These calculated values have been blurred a little, so none is exact.

For H in Cu at 850 K, the solute segregation energy at the strongest trapping site at the approximate r2SCAN level of theory is -0.3 eV.
Turning to manganese in tantalum at 400 K, the approximate r2SCAN solute segregation energy at the strongest trapping site amounts to about -0.87 eV.
Within the approximate r2SCAN approximation, the solute segregation energy at the strongest trapping site for the N impurity in HCP Co at T = 700 K takes the value about -0.29 eV.
Within approximate r2SCAN, the solute segregation energy at the strongest trapping site for zirconium in ruthenium at 850 K comes to -0.94 eV.
For the solute segregation energy at the strongest trapping site for Ag in Pt at 500 K, the approximate r2SCAN value is -0.47 eV.
For rhodium in iridium at 800 K, approximate r2SCAN gives the solute segregation energy at the strongest trapping site as -0.2 eV.
Method: approximate r2SCAN; property: solute segregation energy at the strongest trapping site; structure: Ta in Au at 700 K; value: about -0.58 eV.
